Ru3Y2Zr in Cmmm, no. 65 | ML-r2SCAN | heat of formation: -0.46 eV atom⁻¹
melt-quenched amorphous HfTeNbOx (Hf:Te:Nb = 48:43:9) | ML-r2SCAN+rVV10 (remark: a learned potential made the glass) | modulus of elasticity: 77 GPa
CuHfPt (110) in Cmcm, no. 63 | ML-r2SCAN | vacuum work function: 4.06 eV
C3WZr2 in C2/m, no. 12 | ML-r2SCAN | shear modulus of elasticity: 198 GPa
zinc metatitanate in R3c, no. 161, H interstitial defect (H_i), optimal growth conditions for forming the defect | ML-r2SCAN with HSE06 band edges (remark: further charges may be stable) | defect formation energy E^f for a mid-gap Fermi level: 0.42 eV
crystalline Mo3WN4 deposited on SiO2 | ML-r2SCAN (remark: a learned potential made the glass) | unrelaxed W_sep: 0.99 J/m^2
melt-quenched amorphous AlTiZrLaOx (Al:Ti:Zr:La = 43:27:18:12) | ML-r2SCAN with HSE06's shift (remark: a learned potential made the glass; this method failed a lab check) | estimated Tauc band gap: 4.47 eV
melt-quenched amorphous La-Si-Mg-Ti-O-N (cation ratio La:Si:Mg:Ti = 48:28:18:6, N/(N+O) = 0.23) | an ML model of a learned potential | ρ_mass: 4.90 g/cm³